Machine-learning estimates.

compound, symmetry, method, remark, result
Y2Zn4AlP3, P-4m2, ML-r²SCAN, "probably metallic, and in good metals electrons carry most of the heat", κ_min 0.9 W/m-K
K2SrGeSe5, P21/c, ML-r2SCAN+rVV10 shifted to the HSE06 gap, -, direct optical absorption onset E_onset at 1 μm⁻¹ 2.5 eV